Machine-learning estimates, not calculations

We ran ML-predicted r²SCAN+rVV10 on hexagonal Cr₂AlC (101̄0)/body-centered cubic Na (100) and found that its work of separation is 1 J/m². We ran ML-predicted r²SCAN+rVV10 on cubic ZnS (110)/SiC (110) [F4̄3m] and found that its work of separation is 1.6 J/m².